Learned estimates of DFT results for real and hypothetical materials (not first-principles results).

[ML-DFT (r2SCAN)] monoclinic GdYGaHf3N3 (C2/m): estimated band gap = 0.00 eV
[ML-DFT (r2SCAN)] cubic Ba3Pu2NpF18 (Fm-3m): formation energy per atom = -3.92 eV atom⁻¹
[ML-DFT (r2SCAN)] monoclinic Gd2MgO4 (P2_1/m), (100) surface plane: ionization potential (IP) = 5.46 eV
[ML-r2SCAN+rVV10] ML lead iodide supported on molybdenum (100): rigid work of separation = 2.60 J/m²
[ML-r2SCAN with HSE06 band edges] monoclinic MgSiAsP (Cc), Co incorporated on the Mg sublattice, in the growth that favours it most (remark: further charges may be stable): energy of defect formation with the Fermi level at the gap centre = 1.61 eV
[ML-DFT (r2SCAN)] HfZrTa2Si2 (I4mm), (103) surface: electron work function = 4.11 eV
[ML-DFT (r2SCAN)] tetragonal Nd2SnTe (I4_1/amd), (001) surface plane: electron work function = 3.81 eV
[ML-r2SCAN+rVV10] a-Ta0.32Ba0.27Zr0.24W0.17O2.06 (remark: a learned potential made the glass): formation energy = -3.14 eV atom⁻¹
[an ML model of the study of a defect (r2SCAN, against HSE06's band edges)] monoclinic Zn2PN3 (Cc), vacancy on the N sublattice (remark: further charges may be stable): E_form (mid-gap Fermi level, growth conditions favoring the defect) = 2.25 eV
[ML-DFT (r2SCAN)] orthorhombic TiW (Amm2), Ti–W antisite pair, charge: 0: formation energy of a pair of neighbouring anti-site defects = -0.05 eV
[ML-r2SCAN+U+rVV10] monoclinic RbMnIBr2 (P2_1/m): average electron effective mass = 4.7 m₀
[ML-r2SCAN+rVV10] Al(001) on Sr-ended SrVO3(001) (cubic perovskite structure) (remark: this method failed a lab check): interfacial work of separation = 1.10 J/m²